Values estimated by a neural network for real and hypothetical materials (not calculations).

1. Ni(100) contact to monolayer MoS2: ML-r²SCAN+rVV10 rigid work of separation 1.78 J/m^2
2. Rh(100) contact to monolayer GaSe: ML-r²SCAN+rVV10 rigid work of separation 1.29 J/m^2
3. monolayer GaS on ZrSiTe: ML-r²SCAN+rVV10 rigid work of separation 0.24 J/m^2
4. Co(0001) contact to monolayer PdS2: ML-r²SCAN+rVV10 rigid work of separation 2.22 J/m^2